Crystal & Space group & Case & Theory & Energy cost of swapping two nearby atoms [eV] \\
\hline
VCu & Pm$\bar{3}$m & Cu/V site exchange, charge: 0 & ML-r2SCAN & 0.53 \\
Zr$_{5}$MgPb$_{3}$ & P6$_{3}$/mcm & Mg_Pb + Pb_Mg antisite pair, charge: 0 & ML-r2SCAN & 1.08 \\
ZnHfF$_{6}$ & R$\bar{3}$ & Hf_Zn + Zn_Hf antisite pair, charge: 0 & ML-r2SCAN & 1.78 \\
Cs3Ag3As2 & R-3m & Cs and Ag on each other's sites, charge: 0 & ML-r2SCAN & 2.18 \\